At the ML-HSE06+SOC level, GaSb/MgSe on GaSb(110) shows a predicted first layer's gap of 0.59 eV.
According to ML-r2SCAN+rVV10 with HSE06 band edges, R32 Ni3S2(01-12) on Cc Cu2SiS3(010) (remark: this method failed a lab check) has a hole barrier of 0.86 eV.
At the ML-r2SCAN+rVV10 shifted to the HSE06 gap level, GePd2Se4 (Pnma) shows an onset of direct absorption at 1 per μm of 1.62 eV.
At the ML-r2SCAN level, Ba5TaN5 (R3) shows a cohesive energy of 4.82 eV/atom.